Machine-learning estimates for materials that may not exist:

According to ML-r2SCAN, Pd$_{44}$Fe$_{15}$P in P4/m, No. 83 has a predicted band gap E$_{g}$ of 0.0 eV.
According to ML-r2SCAN, PdGa$_{7}$O$_{12}$ in Pm, No. 6 has a predicted band gap E$_{g}$ of 0.8 eV.
According to ML-r2SCAN, AgBiSe$_{2}$O$_{8}$ in P2$_{1}$/c, No. 14 has a predicted band gap E$_{g}$ of 2.8 eV.
At the ML-r²SCAN+U+rVV10 level, Sn$_{7}$Ag$_{16}$Mn$_{8}$SbCl$_{48}$ in Pm, No. 6 shows a predicted band gap E$_{g}$ of 2.0 eV.
According to ML-r²SCAN+rVV10, La4RhTe2Se in P2/m has a predicted band gap E$_{g}$ of 0.0 eV.
At the ML-r²SCAN+rVV10 level, Sr2Be3B2Se8 in P-43m shows a predicted band gap E$_{g}$ of 2.4 eV.
At the ML-r2SCAN level, AuCaAs in Imm2, No. 44 shows a predicted band gap E$_{g}$ of 0.0 eV.
At the ML-r2SCAN level, NiSc$_{5}$Te$_{2}$ in Pbam, No. 55 shows a predicted band gap E$_{g}$ of 0.0 eV.
At the ML-r²SCAN+rVV10 level, Mg$_{31}$MoP$_{32}$ in P2/c, No. 13 shows a predicted band gap E$_{g}$ of 0.4 eV.
According to ML-r²SCAN+rVV10, La10Te2Pd3I9 in P-6m2 has a predicted band gap E$_{g}$ of 0.0 eV.
At the ML-r2SCAN level, Zr2GeN4 in P-4m2 shows a predicted band gap E$_{g}$ of 0.0 eV.
At the ML-r2SCAN level, ZnBe$_{10}$MgN$_{8}$ in R3m, No. 160 shows a predicted band gap E$_{g}$ of 3.3 eV.
At the ML-r²SCAN+rVV10 level, VMn$_{2}$S$_{3}$ in R$\bar{3}$m, No. 166 shows a predicted band gap E$_{g}$ of 1.1 eV.
According to ML-r2SCAN, Al$_{2}$Ta$_{3}$Er$_{2}$O$_{13}$ in P$\bar{1}$, No. 2 (remark: 4f levels left out) has a predicted band gap E$_{g}$ of 0.6 eV.
According to ML-r2SCAN, Ba3MgSe2O9 in P-3m1 has a predicted band gap E$_{g}$ of 0.0 eV.
At the ML-r2SCAN level, Zn$_{2}$GeN$_{2}$ in C2/m, No. 12 shows a predicted band gap E$_{g}$ of 0.0 eV.